Crystal, Method, Minimum atom–atom distance between film and substrate [Å]
monoclinic Ba2Bi2O5(10-1)/cubic BaZrO3(100), ML-r2SCAN+rVV10, 2.06
"P6/mmm LaGa2(0001) on P42/mnm SnO2(110), fit 3", ML-r2SCAN+rVV10, 2.30
Pm-3m Ni3Si(100) on Fd-3m HfFe2(100), ML-r2SCAN+rVV10, 2.33
"monoclinic MgWO4(110)/cubic Si(110), coincidence cell 3", ML-r2SCAN+rVV10, 1.70
"tetragonal RbAlF4(001)/Ruddlesden-Popper Ca3Ti2O7(100), coincidence cell 2", ML-r2SCAN+rVV10, 2.60
cubic CdTe(110)/orthorhombic RbO(011), ML-r2SCAN+rVV10, 3.60
C2/c SrGa4O7(100) on C2/m MnPS3(001), ML-r2SCAN+rVV10, 2.54
body-centered tetragonal In(001)/monoclinic TaON(100), ML-r2SCAN+rVV10, 2.27
cubic ScSe(100)/cubic GaN(110), ML-r2SCAN+rVV10, 2.07
cubic InSb(110)/MgP2O6(100) [P4_2/mnm], ML-r2SCAN+rVV10, 2.37
hexagonal Pd2Si(11-21)/orthorhombic Bi2S3(100), ML-r2SCAN+rVV10, 2.19
"cubic RbF(100)/rhombohedral RbErS2(10-14), coincidence cell 2", ML-r2SCAN+rVV10, 2.23